Formula	Space group	System	Method	Remark	Result
In$_{3}$AlAs$_{4}$	P-43m	point defect Be$_\text{Al}$, growth conditions giving the lowest defect formation energy	ML-r2SCAN+rVV10 with HSE06 band edges	further charges may be stable	ΔH$_{f}$ (E$_{F}$ = E$_{VBM}$ + E$_{g}$/2) 0.45 eV
LaAs$_{2}$ (lanthanum diarsenide)	Cc	point defect C$_\text{As}$, growth conditions giving the lowest defect formation energy	ML-r2SCAN with HSE06 band edges	further charges may be stable	ΔH$_{f}$ (E$_{F}$ = E$_{VBM}$ + E$_{g}$/2) 3.56 eV
BaFePO$_{5}$	P-1	point defect V$_\text{O}$, growth conditions giving the lowest defect formation energy	ML-r2SCAN with HSE06 band edges	further charges may be stable	ΔH$_{f}$ (E$_{F}$ = E$_{VBM}$ + E$_{g}$/2) 0.93 eV
YAgSe$_{2}$	P2$_{1}$2$_{1}$2$_{1}$	point defect F$_\text{i}$, growth conditions giving the lowest defect formation energy	ML-r2SCAN with HSE06 band edges	further charges may be stable	ΔH$_{f}$ (E$_{F}$ = E$_{VBM}$ + E$_{g}$/2) 0.95 eV
Mg2SiO4	Pnma	Ni on Mg's site, in the growth that favours it most	ML-r2SCAN with HSE06 band edges	further charges may be stable	ΔH$_{f}$ (E$_{F}$ = E$_{VBM}$ + E$_{g}$/2) 0.17 eV
Zn$_{6}$MoW$_{2}$O$_{12}$	C2/c	point defect Mo$_\text{Zn}$, growth conditions giving the lowest defect formation energy	ML-r2SCAN with HSE06 band edges	further charges may be stable	ΔH$_{f}$ (E$_{F}$ = E$_{VBM}$ + E$_{g}$/2) 1.67 eV
LiSrYS3	C2/m	interstitial H	an ML model of the study of a defect (r2SCAN, against HSE06's band edges)	further charges may be stable	defect formation energy at mid-gap under the most favorable growth conditions 0.96 eV
chalcopyrite MgSnSb$_{2}$	-	point defect Cu$_\text{Sn}$, growth conditions giving the lowest defect formation energy	ML-r2SCAN+rVV10 with HSE06 band edges	further charges may be stable	ΔH$_{f}$ (E$_{F}$ = E$_{VBM}$ + E$_{g}$/2) 1.69 eV
Sc$_{2}$GeSe$_{4}$	Fd-3m	point defect H$_\text{i}$, growth conditions giving the lowest defect formation energy	ML-r2SCAN+rVV10 with HSE06 band edges	further charges may be stable	ΔH$_{f}$ (E$_{F}$ = E$_{VBM}$ + E$_{g}$/2) 1.24 eV
CaZn$_{2}$Sb$_{2}$	P-3m1	point defect Sm$_\text{Ca}$, growth conditions giving the lowest defect formation energy	ML-r2SCAN+rVV10 with HSE06 band edges	further charges may be stable	ΔH$_{f}$ (E$_{F}$ = E$_{VBM}$ + E$_{g}$/2) 0.52 eV
BiAsTe$_{3}$	P2$_{1}$/m	arsenic-site vanadium	an ML model of the study of a defect (r2SCAN+rVV10, against HSE06's band edges)	further charges may be stable	defect formation energy at mid-gap under the most favorable growth conditions 0.38 eV
La$_{2}$AsHCl$_{2}$	Ibam	point defect Tb$_\text{La}$	an ML model of the study of a defect (r2SCAN, against HSE06's band edges)	further charges may be stable	defect formation energy at mid-gap under the most favorable growth conditions 0.43 eV
ScTaO4	P2/c	interstitial Cl	an ML model of the study of a defect (r2SCAN, against HSE06's band edges, with one trapped carrier's self-interaction removed)	further charges may be stable	defect formation energy at mid-gap under the most favorable growth conditions 5.24 eV
AgMg2GaTe4	I-42m	interstitial Si	an ML model of the study of a defect (r2SCAN+rVV10, against HSE06's band edges, with one trapped carrier's self-interaction removed)	further charges may be stable	defect formation energy at mid-gap under the most favorable growth conditions 2.90 eV
Fr3Ga2As2Se2Cl11	P21/c	Se vacancy, in the growth that favours it most	ML-r2SCAN+rVV10 with HSE06 band edges	further charges may be stable	ΔH$_{f}$ (E$_{F}$ = E$_{VBM}$ + E$_{g}$/2) 1.09 eV
Ba$_{3}$V$_{2}$O$_{8}$ (barium orthovanadate)	R-3m	point defect La$_\text{Ba}$, growth conditions giving the lowest defect formation energy	ML-r2SCAN with HSE06 band edges	further charges may be stable	ΔH$_{f}$ (E$_{F}$ = E$_{VBM}$ + E$_{g}$/2) -0.87 eV
Bi$_{2}$GeO$_{5}$	Cmc2$_{1}$	point defect V$_\text{O}$, growth conditions giving the lowest defect formation energy	ML-r2SCAN with HSE06 band edges	further charges may be stable	ΔH$_{f}$ (E$_{F}$ = E$_{VBM}$ + E$_{g}$/2) 0.23 eV
BaZn$_{2}$(AsO$_{4}$)$_{2}$	P2$_{1}$/c	point defect F$_\text{O}$, growth conditions giving the lowest defect formation energy	ML-r2SCAN with HSE06 band edges	further charges may be stable	ΔH$_{f}$ (E$_{F}$ = E$_{VBM}$ + E$_{g}$/2) 0.94 eV
BaTe$_{4}$O$_{9}$	C2/c	point defect Ca$_\text{Ba}$, growth conditions giving the lowest defect formation energy	ML-r2SCAN with HSE06 band edges	further charges may be stable	ΔH$_{f}$ (E$_{F}$ = E$_{VBM}$ + E$_{g}$/2) 0.72 eV
stannite Cu2CdGeTe4	-	Tb replacing Cu, under the most favorable growth conditions for the defect	ML-r2SCAN+rVV10 with HSE06 band edges	further charges may be stable	ΔH$_{f}$ (E$_{F}$ = E$_{VBM}$ + E$_{g}$/2) 2.47 eV
ScVO4	I41/amd	Br on O's site, in the growth that favours it most	ML-r2SCAN with HSE06 band edges	further charges may be stable	ΔH$_{f}$ (E$_{F}$ = E$_{VBM}$ + E$_{g}$/2) 1.74 eV
Li$_{4}$SrP$_{2}$	R-3m	point defect Cu$_\text{Sr}$, growth conditions giving the lowest defect formation energy	ML-r2SCAN with HSE06 band edges	further charges may be stable	ΔH$_{f}$ (E$_{F}$ = E$_{VBM}$ + E$_{g}$/2) 1.91 eV
Sr$_{4}$ZnO$_{5}$	I4/m	point defect O$_\text{i}$, growth conditions giving the lowest defect formation energy	ML-r2SCAN with HSE06 band edges	further charges may be stable	ΔH$_{f}$ (E$_{F}$ = E$_{VBM}$ + E$_{g}$/2) 1.00 eV
HgBe2Te3	Cmc21	Hg on Be's site, in the growth that favours it most	ML-r2SCAN+rVV10 with HSE06 band edges	further charges may be stable	ΔH$_{f}$ (E$_{F}$ = E$_{VBM}$ + E$_{g}$/2) 0.18 eV